A fitted model's guesses for known or invented materials (not calculations):

When Mn4Zn5In15Ga8 (Pmc21) is calculated with ML-DFT (r2SCAN), the cohesive energy with SOC is 2.37 eV per atom. When Sb6MnTe2 (P-62m) is calculated with ML-r²SCAN+rVV10, the cohesive energy with SOC is 2.73 eV per atom. We ran ML-r²SCAN+rVV10 on Sn<sub>2</sub>La<sub>6</sub>PTe<sub>3</sub> (C2/m) and found that its cohesive energy with SOC is 5.07 eV per atom. When GaCo<sub>2</sub>Tm<sub>6</sub> (Immm) is calculated with ML-DFT (r2SCAN), the cohesive energy with SOC is 4.39 eV per atom. We ran ML-r²SCAN+rVV10 on Ge<sub>3</sub>Te<sub>2</sub>S (C2/m) and found that its cohesive energy with SOC is 3.29 eV per atom. When Hg<sub>2</sub>Na (P6/mmm) is calculated with ML-DFT (r2SCAN), the cohesive energy with SOC is 1.68 eV per atom. When PtY<sub>2</sub>As<sub>2</sub> (C2) is calculated with ML-DFT (r2SCAN), the cohesive energy with SOC is 5.28 eV per atom. When GaSc<sub>2</sub>Y<sub>2</sub>N<sub>3</sub> (Pnma) is calculated with ML-DFT (r2SCAN), the cohesive energy with SOC is 5.85 eV per atom. When Cu<sub>4</sub>WV (C2/m) is calculated with ML-DFT (r2SCAN), the cohesive energy with SOC is 4.49 eV per atom. We ran ML-r²SCAN+rVV10 on AsIn4Se3 (I4/mmm) and found that its cohesive energy with SOC is 3.11 eV per atom. We ran ML-DFT (r2SCAN) on InAlSeO6 (P42nm) and found that its cohesive energy with SOC is 4.53 eV per atom. When InMgMn<sub>6</sub> (P4/mmm) is calculated with ML-DFT (r2SCAN), the cohesive energy with SOC is 2.95 eV per atom. We ran ML-r²SCAN+rVV10 on Rb2NaAc2GeBr11 (P2/m) and found that its cohesive energy with SOC is 3.58 eV per atom. When GdUH2I4 (P-6m2) is calculated with ML-r²SCAN+rVV10, the cohesive energy with SOC is 3.57 eV per atom. When ReLaRaHO<sub>6</sub> (P3m1) is calculated with ML-DFT (r2SCAN), the cohesive energy with SOC is 5.72 eV per atom. When RhK<sub>2</sub>F<sub>8</sub> (C2/m) is calculated with ML-DFT (r2SCAN), the cohesive energy with SOC is 3.38 eV per atom. When Pt<sub>3</sub>Zn<sub>2</sub>Ti<sub>4</sub>Y<sub>2</sub>NdSr (P4/nmm) is calculated with ML-DFT (r2SCAN), the cohesive energy with SOC is 4.64 eV per atom. When Cu<sub>6</sub>Pd<sub>2</sub>La<sub>2</sub>Ge (Amm2) is calculated with ML-DFT (r2SCAN), the cohesive energy with SOC is 4.30 eV per atom. We ran ML-DFT (r2SCAN) on GaPd<sub>2</sub>Ba<sub>5</sub> (I4/mcm) and found that its cohesive energy with SOC is 3.09 eV per atom. When In<sub>2</sub>MnCuO<sub>4</sub> (I-42m) is calculated with ML-r²SCAN+rVV10, the cohesive energy with SOC is 4.36 eV per atom. When Pd(NH3)2I2 (P-1) is calculated with ML-r²SCAN+rVV10, the cohesive energy with SOC is 3.14 eV per atom. We ran ML-DFT (r2SCAN) on RhCd<sub>2</sub>K<sub>3</sub>O<sub>6</sub> (P-6) and found that its cohesive energy with SOC is 3.50 eV per atom. When CoAg<sub>2</sub>GeTe<sub>4</sub> (I-4) is calculated with ML-r²SCAN+rVV10, the cohesive energy with SOC is 3.05 eV per atom. When CdRb<sub>3</sub>SbH<sub>4</sub>Cl<sub>8</sub> (P312) is calculated with ML-r²SCAN+rVV10, the cohesive energy with SOC is 2.84 eV per atom. We ran ML-r²SCAN+rVV10 on BiYb<sub>2</sub>Na<sub>2</sub>As (P4mm) and found that its cohesive energy with SOC is 2.86 eV per atom. We ran ML-r²SCAN+rVV10 on C<sub>8</sub>H<sub>18</sub>Ga<sub>4</sub>Si<sub>2</sub> (P-1) and found that its cohesive energy with SOC is 4.02 eV per atom. When PtGa<sub>2</sub>CaSr (P-3m1) is calculated with ML-DFT (r2SCAN), the cohesive energy with SOC is 3.61 eV per atom. When HgCaCsCl<sub>5</sub> (Pmc2<sub>1</sub>) is calculated with ML-r²SCAN+rVV10, the cohesive energy with SOC is 3.24 eV per atom. When AgFe<sub>8</sub>Nb<sub>3</sub> (P3m1) is calculated with ML-DFT (r2SCAN), the cohesive energy with SOC is 4.85 eV per atom. We ran ML-DFT (r2SCAN) on Au<sub>2</sub>La<sub>5</sub>Sr (Immm) and found that its cohesive energy with SOC is 3.92 eV per atom. When TlBiS<sub>2</sub> (thallium bismuth disulfide) (R-3m) is calculated with ML-r²SCAN+rVV10, the cohesive energy with SOC is 2.83 eV per atom. When GaHgTlF<sub>6</sub> (Cmc2<sub>1</sub>) is calculated with ML-DFT (r2SCAN), the cohesive energy with SOC is 3.39 eV per atom.